GaTa3Os4 (#166) by ML-DFT-r2SCAN → predicted band gap 0.0 eV
AgBiSe2 (#148) by ML-r2SCAN+rVV10 → predicted band gap 0.8 eV
Ag9Au2Sn (#123) by ML-DFT-r2SCAN → predicted band gap 0.0 eV
Cs2MgAuAs (#194) by ML-revTPSS → predicted band gap 0.5 eV
In3Al3SiS8 (#16) by ML-DFT-PBEsol → predicted band gap 0.4 eV
Nd2TiVO6 (I4/m) by ML-DFT-r2SCAN (remark: 4f levels left out) → predicted band gap 0.3 eV
N10H10O7 (P-1) by ML-r2SCAN+rVV10 → predicted band gap 2.6 eV
Na2AgGdBr6 (#5) by ML-r2SCAN+rVV10 → predicted band gap 2.7 eV